Machine-learning estimates, not calculations

1. Si, silicon-vacancy-assisted migration of silicon-site zirconium, +1 charge state: estimated r²SCAN migration barrier 2.31 eV